Machine-learning estimates, not calculations

- Gd₂BiO₂ (101)/ZrTe₅ (010) junction: estimated r²SCAN+rVV10 work of separation 0.85 J/m²
- SrNb₄O₆ (001)/Cu₃Al (021) junction: estimated r²SCAN+rVV10 work of separation 1.64 J/m²
- interface between Pb (001) and HfO₂ (001) (baddeleyite structure): estimated r²SCAN+rVV10 (remark: this method failed a lab check: a work of adhesion's change between two substrates) work of separation 0.53 J/m²
- V₃B₂ (110)/Cs₂O (10-14) junction: estimated r²SCAN+rVV10 (remark: this method failed a lab check: work of separation) work of separation 1.85 J/m²
- Fm-3m HoTe(100) on Ia-3 AgSbF6(100): estimated r²SCAN+rVV10 (remark: this method failed a lab check: work of separation) work of separation 2.29 J/m²
- Pd₂Ge (11-21)/TiO₂ (100) (P4₂/mnm) junction: estimated r²SCAN+rVV10 (remark: this method failed a lab check: work of separation) work of separation 0.74 J/m²
- Zr (10-11)/BaAu₂P₄ (011) junction: estimated r²SCAN+rVV10 (remark: this method failed a lab check: work of separation) work of separation 2.93 J/m²
- interface between Pb (111) and C (001) (diamond structure): estimated r²SCAN+rVV10 (remark: this method failed its lab check) work of separation 1.35 J/m²
- Cu₂CdSnTe₄ (103)/Te (10-10) junction: estimated r²SCAN+rVV10 work of separation 0.3 J/m²
- Pt₃Ge₂ (100)/HfSi (001) junction: estimated r²SCAN+rVV10 work of separation 3.76 J/m²
- Y₅Ge₃ (0001)/VH₂ (110) junction: estimated r²SCAN+rVV10 work of separation 2.33 J/m²
- PbTi₃O₇ (001)/MgAl₂C₂ (0001) junction: estimated r²SCAN+rVV10 work of separation 1.3 J/m²
- Na (100)/Pd₁₃Te₃ (100) junction: estimated r²SCAN+rVV10 work of separation 1.73 J/m²
- Pm-3m Pd3Sn(100) on C2/m PaOBr3(10-1): estimated r²SCAN+rVV10 (remark: this method failed a lab check: work of separation) work of separation 0.66 J/m²
- Fd-3m LaMg2(100) on R-3m HgIn(10-14): estimated r²SCAN+rVV10 work of separation 2.32 J/m²
- interface between Ce (111) and Zr-terminated Zr₂SnC (0001) (211 MAX type): estimated r²SCAN+rVV10 (remark: this method has passed no lab check, and failed one on pairs that react) work of separation 2.65 J/m²
- TiB (210)/CoSi (100) junction: estimated r²SCAN+rVV10 work of separation 4.51 J/m²
- TaMoN (001)/LaRu₂ (100) junction: estimated r²SCAN+rVV10 work of separation 2.11 J/m²
- NiMnSb (111)/IrGe₄ (0001) junction: estimated r²SCAN+rVV10 work of separation 2.87 J/m²
- TiAlN₂ (001) [rock salt (100)]/Cu₂CdSiTe₄ (001) junction: estimated r²SCAN+rVV10 (remark: this method failed a lab check: work of separation) work of separation 1.06 J/m²
- YPt₂ (110)/Ni₃C (10-14) junction: estimated r²SCAN+rVV10 work of separation 3.86 J/m²
- PbSe (100)/CaO₂H₂ (0001) junction: estimated r²SCAN+rVV10 work of separation 0.3 J/m²
- BaWO₄ (001)/BaSnO₃ (110) junction: estimated r²SCAN+rVV10 work of separation 0.95 J/m²
- Cmcm Hf3AlN(001) on Pna21 CdP2(100): estimated r²SCAN+rVV10 (remark: this method failed a lab check: work of separation) work of separation 1.87 J/m²